ML estimates for known or invented materials:

crystal & symmetry & method & result \\
\hline
(N2H6)Cl2 & Pa-3 & ML-r2SCAN+rVV10 & hole mass 3.5 m_e \\
Rb6OBr3(11-20) surface & R-3c & ML-r2SCAN & surface energy 0.14 J/m² \\
CsLaCdTe3(010) surface & Cmcm & ML-r2SCAN & ionization potential 3.36 eV \\
TiTh2C3 & P-3m1 & ML-r2SCAN & shear modulus 82 GPa \\